Within ML-r²SCAN, In8Ni7SnF46 (space group P2/c) is found to have a hole mass of 12.4 m_e.
Cs2BeO2 (space group C2/m) was studied in ML-r²SCAN, where its hole mass equals 7.7 m_e.
Within ML-r²SCAN, La3LiSiTe7 (space group P63) is found to have a hole mass of 0.82 m_e.
Rb3PrBi2O6 (space group P-3m1) was studied in ML-r²SCAN, where its hole mass equals 2.43 m_e.
Within ML-r2SCAN+U, Ca2VZrO6 (space group P2_1/c) is found to have a hole mass of 6.6 m_e.
Within ML-r2SCAN+rVV10, Cs7Co4Se8 (space group C2/c) is found to have a hole mass of 13.8 m_e.
Within ML-r²SCAN, SrPrCuSe3 (space group Pnma) is found to have a hole mass of 1.14 m_e.
NiGeS3 (space group Amm2) was studied in ML-r2SCAN+rVV10, where its hole mass equals 1.82 m_e.